Task: estimate the ML-r2SCAN result for Zn₂Au₂MgBa in P3̄m1, No. 164.
Answer: average speed of sound 1.86 km/s

Q: What does ML-r2SCAN give for Ir₅Sm₃O₁₂ in I4̄3m, No. 217?
A: The average speed of sound is 2.88 km/s.